Formula & Space group & System & Theory & Remark & Result \\
\hline
Cu$_2$HgGeSe$_3$S & Cm & neutral mercury monovacancy (VHg), mercury chemical potential at its upper limit & ML-r2SCAN+rVV10 & - & defect formation energy 0.78 eV \\
BaSr$_6$In$_6$CO$_{18}$ & R3m & - & ML-DFT (r2SCAN) & - & average linear thermal expansion coefficient at 300 K 10.6 ppm/K \\
CaCuO$_2$ & Pnma & - & ML-r2SCAN+U and HSE06 & - & clamped-ion dielectric permittivity ε(∞) 4.54 \\
a-Hf–Pd–N (58 at.% Hf, 7 at.% Pd and 35 at.% N, 2.603 g/cc) & - & - & ML-r2SCAN+rVV10 & a learned potential made the glass & formation energy relative to the pure elements -1.22 eV per atom \\
BaCr2AlF8 & P2/m & - & ML-DFT (r2SCAN) & - & m$_h$* 22.3 m_e \\
K2CuAsS4 & I-42m & temperature: 300 & ML-DFT (r2SCAN) & - & lattice contribution to the thermal conductivity at 300 K (directional average, single isotope per element, r2SCAN + BTE) 1.07 W m-1 K-1 \\
schafarzikite-type MnSb$_2$O$_4$ & - & neutral manganese monovacancy (VMn), manganese chemical potential at its upper limit & ML-DFT (r2SCAN) & - & defect formation energy 3.95 eV \\
BaY$_7$In$_{19}$Ge$_7$ & Pm & - & ML-DFT (r2SCAN) & - & intraband plasma frequency 3.06 eV \\
BaAu2SnSeTe3 & P1 & - & ML-r2SCAN+rVV10 & - & m$_h$* 0.46 m_e \\
a-La$_{0.51}$Al$_{0.32}$Ge$_{0.17}$O$_x$ & - & - & ML-DFT (r2SCAN) & a learned potential made the glass & estimated electronic gap counting tail states 4.10 eV \\
Fm$\bar{3}$m Na$_2$O (111) grown on Fd$\bar{3}$m Si (100) & - & - & ML-r2SCAN+rVV10 with HSE06 band edges & - & valence-band offset (Na$_2$O minus Si) -1.52 eV \\
Ca$_2$HfSiO$_6$ & P2$_1$/c & - & ML-hybrid DFT (HSE06) & - & low-frequency dielectric constant 21.0 \\
a-SiYScO$_x$ (Si:Y:Sc = 83:9:8) & - & - & ML-hybrid DFT (HSE06) & a learned potential made the glass & estimated electronic gap counting tail states 5.98 eV \\
(010)-oriented Tm$_3$Pt surface & Pnma & - & ML-DFT (r2SCAN) & - & workfunction 3.02 eV \\
ordered MgTe$_{0.5}$Se$_{0.5}$ & P3m1 & aluminum atom occupying a magnesium lattice site (AlMg) & ML-DD-RSH-CAM & further charges may be stable & (+/0) defect level above the top of the valence band 3.20 eV \\
C18H12 & C2/c & (100) surface & ML-DFT (r2SCAN) & - & r2SCAN-calculated oxygen adsorption energy ΔE_O 1.82 eV \\
Rh(001) on Mg-ended KMgF3(001) (cubic perovskite structure) & - & - & ML-r2SCAN+rVV10 with HSE06 band edges & - & E$_c$ − E$_F$ at the interface 4.89 eV \\
a-In$_{0.5}$Sn$_{0.45}$Zr$_{0.05}$O$_x$ & - & - & ML-r2SCAN+rVV10 & a learned potential made the glass & modulus of elasticity in tension 118 GPa \\
Li$_{15}$Ti$_3$WN$_{14}$ & P1 & - & ML-DFT (r2SCAN) & - & heat of formation -0.88 eV per atom \\
Cu (001)/antifluorite-structured Na$_2$O (110) interface & - & - & ML-r2SCAN+rVV10 & this method failed a lab check & ideal work of separation (W$_{sep}$) 1.14 J/m² \\
I4/mmm Pt$_2$Si (101)/Cmc2$_1$ Ag$_5$SbS$_4$ (010) stack & - & - & ML-r2SCAN+rVV10 with HSE06 band edges & this method failed a lab check & E$_c$ − E$_F$ at the interface 0.77 eV \\
(10$\bar{1}$7)-oriented KIrS$_2$ surface & R$\bar{3}$m & - & ML-DFT (r2SCAN) & - & ionisation energy 3.33 eV \\
ordered Mg$_{0.75}$Zn$_{0.25}$Te & Pmn2$_1$ & - & ML-r2SCAN+rVV10 & without LO-TO splitting & highest phonon wavenumber at q = 0 (without LO–TO splitting) 271 cm⁻¹ \\
YAu2Mg5 & Pm & - & ML-DFT (r2SCAN) & - & intraband plasma frequency 4.35 eV \\
SnFCl & Pnma & - & ML-r2SCAN and r2SCAN+rVV10 & - & low-frequency dielectric constant 33.2 \\
Ga$_{22}$TcSiBi$_8$Te$_{24}$ & Cm & - & ML-r2SCAN+rVV10 & - & heat of formation -0.24 eV per atom \\
amorphous Pt47Bi27Al26 oxide & - & - & ML-r2SCAN with HSE06's shift & a learned potential made the glass; this method failed a lab check & estimated E$_g$ (Tauc) 3.57 eV \\
Nb$_5$CoGa$_2$ & I4/mcm & Ga$_{i}$ migration, path: the easiest & ML-r2SCAN on a learned potential's paths & - & activation energy for migration 0.79 eV \\
Ta3Nb2 & I4/mmm & (101) surface & ML-BEEF-vdW, on RPBE's structures & - & E$_{ads}$ of CO (BEEF-vdW) -2.68 eV \\
Ba$_3$In$_2$O$_5$ClF & I4mm & - & ML-hybrid DFT (HSE06) & - & estimated band gap 2.93 eV \\
(10$\bar{1}$1)-oriented HfNi$_4$Al$_3$ surface & R$\bar{3}$m & - & an ML model of the study of adsorption in HSE06+D4 (starting from r2SCAN's structures) & - & ΔE_C* (HSE06+D4) 1.94 eV \\
(10$\bar{1}$4)-oriented Sr$_2$NbC$_2$ surface & P$\bar{3}$m1 & - & ML-r2SCAN+rVV10 & - & workfunction 2.68 eV \\